The following values are all machine-learning estimates of the named functional's results, rather than calculations or measurements. Some random noise has been added.

Checked the ML-estimated HSE06 hybrid DFT capture energy (drop in energy on adding one neutral interstitial to the neutral cluster) for a single Mn interstitial bound to a cluster of one Al substituted next to a vacancy in silicon-I and got 2.9 eV.
Note that the ML-estimated HSE06 hybrid DFT binding energy Eb for neutral pair from neutral constituents (positive means attraction) for the (Fe_Ga–Ni_Ga) defect complex in GaSb (gallium antimonide) is about 0.08 eV.
Property: dopant segregation energy (positive if the dopant prefers the semiconductor interior to every interface site); system: the Hf_i defect in the interfacial region of YH₂/Si(100) (remark: an idealized interface); ML-estimated r2SCAN meta-GGA value: -1.6 eV.
Modelling C substituting for Si where Ni₄B₃ meets Si(100) (remark: an idealized interface) with ML-estimated r2SCAN meta-GGA, one finds that the solute segregation energy (energy with the dopant at its preferred interface site less that with it in the semiconductor) is -0.4 eV.
Note on Zn at an interstitial site bound to the vacancy-dopant cluster Si3V in diamond-cubic germanium (Fd-3m, no. 227): trapping energy (energy released when the neutral cluster binds one more neutral interstitial) with ML-estimated HSE06 hybrid DFT is 4.98 eV.
[ML-estimated HSE06 hybrid DFT] The full dissociation energy (cost of separating the cluster into a vacancy and individual dopants, all neutral) for a vacant site bordered by one Mg and two Te in substitutional positions in diamond cubic Si is 7.92 eV.
For the Pd(111)/Al-terminated LiAlO₂(101) (γ-LiAlO2 type) junction incorporating F at an areal density of 4.8 nm^-2 (remark: not checked against measurements), we find the ML-estimated r2SCAN meta-GGA interfacial work of separation to be 1.7 J m⁻².
What does ML-estimated HSE06 hybrid DFT give for the binding energy of the complex (positive if bound) for neutral pair from neutral constituents of a vacancy of N next to Cd on Al's site in wurtzite AlN (P63mc)? 5.5 eV.
The table lists the ML-estimated r2SCAN+rVV10 relaxed interfacial work of separation for the K(110)/LaB₆(111) (calcium hexaboride type) junction incorporating 9.4 atoms/nm² of Zr (remark: this method has passed no lab check, and failed one on pairs that react) as about 0.8 J m⁻².
With ML-estimated HSE06 hybrid DFT, the binding energy of the complex (neutral pair from neutral constituents, isolated defects minus complex) for H on P's site next to interstitial Ni in zinc-blende InP (F-43m) is 2.15 eV.
Our ML-estimated r2SCAN meta-GGA estimate of the interfacial work of separation (both surfaces relaxed, impurity retained by the one that binds it more strongly) for a film of Rh(001) on AlF₃(10-10) (rhombohedral trifluoride type) with 10.0 atoms/nm² of F at the interface (remark: not checked against measurements) is 0.4 J m⁻².
Modelling the (Ni_Ge–F_Si) defect complex in zinc blende SiGe (ordered alloy phase) with ML-estimated HSE06 hybrid DFT, one finds that the binding energy of the complex (neutral pair from neutral constituents, > 0 is attractive) is 1.4 eV.
Entry for one Ni atom adsorbed on the sheet with a single As atom replacing W as its nearest neighbour in WSe₂ monolayer: ML-estimated HSE06 hybrid DFT binding energy (energy released when two neutral defects form a neutral pair) = about 2.4 eV.
This section concerns WO₃(001) (monoclinic tungsten trioxide type) coated with Fe(110), with B at 9.2 atoms per nm² at the boundary (remark: not checked against measurements), whose film-substrate work of separation (including relaxation, with the impurity remaining on the surface where it is more stable) in ML-estimated r2SCAN meta-GGA is 1.04 J m⁻².
